formula, symmetry, system, functional, solution energy relative to the elemental solute [eV]
beta-W, -, Pt as a dilute alloying solute, ML-r²SCAN, -0.06
Rh, Fm-3m, Mn as a dilute alloying solute, ML-r²SCAN, -0.84
Ni, I-43m, Sc as a dilute alloying solute, ML-r²SCAN, -1.01